Every entry in this file is a machine-learned estimate of what the listed functional would return, not a calculated or measured result. Some random noise has been added.

Here the pairing energy (> 0 is attractive) for neutral pair from neutral constituents for a N–Zr defect pair (N_i–Zr_i) in B3 AlAs is given by ML-HSE06 as 3.39 eV.
With exchange and correlation described by ML-r2SCAN, the bulk-to-interface transfer energy (dopant energy at the best interface site minus that in the semiconductor) for a single Sc interstitial at an interface site in the La/Ge (111) stack (remark: an idealized interface) is -3.4 eV.
With ML-r2SCAN, the interface segregation energy (referenced to the dopant inside the semiconductor, negative if the best interface site attracts it) for the N_Ge substitutional defect at the interface between PdGe and Ge (001) (remark: an idealized interface) is -1.4 eV.
The ML-HSE06 number for the vacancy-dopant cluster binding energy (amount by which the neutral cluster lies below all its isolated neutral parts) of a single SiTeV defect in diamond-cubic Ge is 2.52 eV.
Here the binding energy of the complex (neutral defects, positive means attraction) for the vacancy-Nb pair (V_{Si}–Nb_{Si}) in zircon-type hafnium orthosilicate is given by ML-HSE06 as about 3.95 eV.
In the ML-HSE06 description of N on O's site next to interstitial Co in HfO2 (Pca21), the pairing energy (neutral defects, positive = bound) is 4.5 eV.
For the TeIn3V complex in diamond cubic Si (#227) (remark: all defects neutral), the total binding energy at the ML-HSE06 level of theory is 7.36 eV.
The ML-r2SCAN relaxed work of separation (cost per unit area of detaching the film, with the impurity on the more favourable face) for a film of Mo (110) on Ti-terminated PbTiO₃ (100) with an amount of H equivalent to 3/4 ML at the interface (remark: not checked against measurements) is 0.1 J m-2.
If you need the complex binding energy for neutral pair from neutral constituents (positive if bound) for Ti_Si-V_Hf in hafnon (HfSiO4), ML-HSE06 gives about 2.6 eV.
For the E_bind for neutral defects (positive means attraction) for the Nᵢ–Clᵢ center in gallium antimonide-I, the ML-HSE06 value is 1.3 eV.
The ML-HSE06 result for the binding energy (positive if they attract) (between neutral defects) of a Bi atom occupying a Si lattice site paired with a Se atom occupying a Ge lattice site (Bi_Si–Se_Ge) in zinc-blende Si0.5Ge0.5 (F-43m, an ordered alloy) is about 1.1 eV.
Result for bromine substituting for silicon neighboring sodium substituting for germanium (Br<sub>Si</sub>–Na<sub>Ge</sub>) in zinc blende Si<sub>0.5</sub>Ge<sub>0.5</sub> (F-43m, atomically ordered alloy), ML-HSE06 level, E<sub>bind</sub> (energy released on pairing) for neutral defects: 3.32 eV.
With ML-HSE06, the E_b (positive = bound) for neutral defects for a Li_Zn-Re_Ga pair in IGZO (InGaZnO4) (P2/m, ordered arrangement of the alloy atoms) is 2.1 eV.
For the segregation energy (minimum dopant energy over interface sites minus its energy within the semiconductor) of an interface between Re (hcp) and Ge (110) containing one Cr atom in an interstitial position (remark: an idealized interface), ML-r2SCAN yields -3.24 eV.
